Estimates, from a fitted model

For each compound: ML-estimated band gap [eV]; ML-estimated Debye temperature [K]; ML-estimated formation enthalpy [eV/atom]; ML-estimated modulus of compression [GPa]; ML-estimated average volume per atom [Å^3]
lithium iron oxide (LiFe₂O₂), 1.5, 436, -1.5, 97, 10.4
rubidium lithium yttrium oxide (Rb₃Li₄Y₇O₁₄), 5.8, 443, -3.1, 90, 14.6
cadmium magnesium oxide (Cd₀.₄₇Mg₀.₅₃O), 3.7, 514, -2.2, 147, 11.1
Al₃.₈C₃Rh₀.₂, 2.1, 766, -0.31, 175, 11.4
Bi₃N₆O₈P₅, 3.5, 391, -1.3, 77, 13.2
cesium potassium sulfide (CsKS) (P4/nmm, no. 129), 3.2, 165, -1.3, 18.6, 36
potassium iron sulfide (K₂Fe₂S₆), 1.2, 233, -0.8, 23.0, 24
tantalum thallium oxide (Ta₂Tl₄O₁₁), 2.4, 306, -1.7, 159, 13.0